Neural-network predictions for real and hypothetical materials (not simulated directly).

1. RaMn2As2 in I4/mmm: ML-r²SCAN (remark: without LO-TO splitting) maximum zone-center phonon frequency (no LO-TO splitting) 229 cm⁻¹
2. ScTlO3 in P2_1: ML-r²SCAN (remark: without LO-TO splitting) maximum zone-center phonon frequency (no LO-TO splitting) 623 cm⁻¹